Surrogate-model predictions

Ni(001) on WSi-ended W5Si3(110) (W5Si3 structure) by ML-r2SCAN+rVV10 (remark: this method has passed no lab check, and failed one on pairs that react) → work of interfacial separation per unit area 4.97 J m-2
Rh(001)/SnO2-terminated cubic perovskite-type BaSnO₃(001) interface by ML-r2SCAN+rVV10 (remark: this method failed a lab check: a work of adhesion's change between two substrates) → work of interfacial separation per unit area 2.28 J m-2
W(100) [Im3̄m] on NiGe(001) [Pnma] by ML-r2SCAN+rVV10 → interface separation energy 4.24 J m-2
Nb₂₁S₈(110) [I4/m] on FePd(001) [P4/mmm] by ML-r2SCAN+rVV10 → interface separation energy 4.75 J m-2